Estimated by a model fitted to DFT

{"formula": "zinc-blende ZnSe", "case": "B on the Zn site next to a Sc_Zn substitution", "xc": "ML-estimated HSE06", "complex binding energy for total charge +2 [eV]": -0.19}
{"formula": "β-Ga2O3", "sg": "C2/m", "case": "complex of K in place of one Ga atom and the Ga vacancy", "xc": "estimated HSE06", "binding energy evaluated at the conduction band's bottom [eV]": -0.95}
{"formula": "bixbyite In2O3", "case": "Ba_In-Cu_i pair", "xc": "ML-predicted HSE06", "binding energy (positive if they attract) (Fermi level at the conduction band's bottom) [eV]": 0.64}
{"formula": "2H-WSe2", "case": "complex of a Nb_W substitution and a Re_W substitution", "xc": "surrogate HSE06", "association energy for Nb_W(-1) + Re_W(+1) → Nb_W–Re_W(0) [eV]": 0.36}
{"formula": "4H-SiC", "case": "complex of P replacing a C atom and Pd substituting for Si", "xc": "ML-estimated HSE06", "neutral-state association energy [eV]": 2.98}
{"formula": "anatase TiO2", "sg": "I41/amd", "case": "Hf on Ti's site next to Te on O's site", "xc": "ML-predicted HSE06", "fixed-charge binding energy for Hf_Ti(0) + Te_O(+4) → Hf_Ti–Te_O(+4) [eV]": -0.02}
{"formula": "diamond", "case": "N substituting for C paired with Te substituting for C at nearest-neighbour distance", "xc": "estimated HSE06", "neutral complex dissociation energy [eV]": 2.58}
{"formula": "wurtzite GaN", "sg": "P63mc", "case": "Li on Ga's site next to interstitial vanadium (V, which isn't a vacancy)", "xc": "ML-HSE06", "association energy (Li_Ga′′ + vanadium_i^••• ⇌ (Li_Ga-vanadium_i)^•, > 0 is attractive) [eV]": 4.34}
{"formula": "monoclinic HfO2", "case": "Ti on Hf's site next to interstitial Mn", "xc": "estimated HSE06", "binding energy (Fermi level at the conduction band's bottom) [eV]": -0.01}
{"formula": "ZB InP", "case": "vacant In site paired with a Na interstitial", "xc": "ML-predicted HSE06", "pair binding energy (v_In(-2) + Na_i(+1) → v_In–Na_i(-1)) [eV]": 1.07}
{"formula": "baddeleyite (ZrO2)", "case": "Zn-on-Zr substitution next to a single Ta atom replacing Zr", "xc": "surrogate HSE06", "equilibrium binding energy at the conduction band's bottom [eV]": 0.16}
{"formula": "silicon", "case": "extra Ni atom between lattice sites as a nearest neighbour of Cu at an interstitial site", "xc": "ML-estimated HSE06", "binding energy (positive if they attract) (Cu_i(0) + Ni_i(0) → Cu_i–Ni_i(0)) [eV]": 0.18}
{"formula": "zinc-blende GaAs", "case": "As_Ga substitution next to a manganese atom at an interstitial site", "xc": "ML-estimated HSE06", "fixed-charge binding energy for As_Ga(0) + Mn_i(0) → As_Ga–Mn_i(0) [eV]": 0.81}
{"formula": "α-Al2O3", "case": "Ag on Al's site next to Nb on Al's site", "xc": "ML-estimated HSE06", "binding energy (positive if they attract) (Fermi level at the valence band's top) [eV]": -0.26}
{"formula": "beta-Si3N4", "sg": "P63/m", "case": "S_N substitution paired with substitutional Ta on the Si sublattice", "xc": "ML-predicted HSE06", "binding energy (positive if they attract) (S_N(+1) + Ta_Si(+1) → S_N–Ta_Si(+2)) [eV]": -0.56}
{"formula": "α-quartz SiO2", "case": "As_Si-Cu_i complex", "xc": "ML-HSE06", "charge-neutral pair binding energy [eV]": 4.34}
{"formula": "α-SnO", "sg": "P4/nmm", "case": "Li interstitial directly beside Sr at a site normally held by Sn", "xc": "ML-HSE06", "stabilization energy of the pair in Sr_Sn(0) + Li_i(+1) → Sr_Sn–Li_i(+1) [eV]": 0.07}
{"formula": "hexagonal La2O3", "case": "complex of Br substituting for O and S substituting for O", "xc": "ML-predicted HSE06", "defect-pair binding energy for Br_O(+1) + S_O(0) → Br_O–S_O(+1) [eV]": 0.37}
{"formula": "germanium", "case": "complex of a Ga_Ge substitution and a Na_i interstitial", "xc": "ML-predicted HSE06", "Fermi-level-dependent binding energy at mid-gap [eV]": 0.4}
{"formula": "bixbyite Sc2O3", "case": "Ca-on-Sc substitution as a nearest neighbour of substitutional Zn on the Sc site", "xc": "estimated HSE06", "complex binding energy, Ca_Sc(0) + Zn_Sc(+1) → Ca_Sc–Zn_Sc(+1) [eV]": 0.82}
{"formula": "crystalline InGaZnO4, with Ga and Zn ordered in rows", "case": "1NN complex of one Ta atom in place of a host Zn atom with the O vacancy", "xc": "ML-predicted HSE06", "binding energy of the complex formed via Ta_Zn(+3) + v_O(0) → Ta_Zn–v_O(+3) [eV]": 0.12}
{"formula": "molybdenite (MoS2)", "sg": "P63/mmc", "case": "Ag_Mo-S_Mo pair", "xc": "ML-predicted HSE06", "pair binding energy for a Fermi level at the conduction band's bottom [eV]": 0.01}
{"formula": "wurtzite BeO", "case": "substitutional As on the O site paired with Sr at a site normally held by Be at nearest-neighbour distance", "xc": "surrogate HSE06", "binding energy at E_F = the conduction band's bottom [eV]": 0.45}
{"formula": "rutile SnO2", "case": "substitutional Sc on the Sn site and a single Nb atom replacing Sn side by side", "xc": "ML-predicted HSE06", "neutral complex dissociation energy [eV]": 2.83}